Values estimated by a neural network for known or invented materials (not first-principles results):

ML-r²SCAN+rVV10 predicts that cubic Na2S(110) on top of orthorhombic CsS(101), fit 2 (remark: this method failed a lab check) has an ideal work of separation of 0.39 J/m^2.
ML-r²SCAN+rVV10 predicts that Fm-3m Ag(100) on C2/m AlWO4(20-1) (remark: this method failed a lab check) has an ideal work of separation of 0.87 J/m^2.
ML-r²SCAN+rVV10 predicts that hexagonal PdTe(0001) on top of rhombohedral GeTe(11-20) (remark: this method failed a lab check) has an ideal work of separation of 0.91 J/m^2.
ML-r²SCAN+rVV10 gives tetragonal TiAl3(001) on top of tetragonal Hf2Si(211) (remark: this method failed a lab check) an ideal work of separation of 3.54 J/m^2.
ML-r²SCAN+rVV10 gives cubic TiN(100) on top of α-Zn2SiO4(21-31) (remark: this method failed a lab check) an ideal work of separation of 1.58 J/m^2.
ML-r²SCAN+rVV10 gives face-centered cubic Ag(100) on top of tetragonal CuInSe2(110) (remark: this method failed a lab check) an ideal work of separation of 1.04 J/m^2.
ML-r²SCAN+rVV10 gives Cc Cu2SiSe3(010) on P-4m2 InGaAs2(100) [zincblende (110)], fit 3 (remark: this method failed a lab check) an ideal work of separation of 0.91 J/m^2.
ML-r²SCAN+rVV10 predicts that monoclinic NbAs2(20-1) on top of C-type Lu2O3(110) (remark: this method failed a lab check) has an ideal work of separation of 0.97 J/m^2.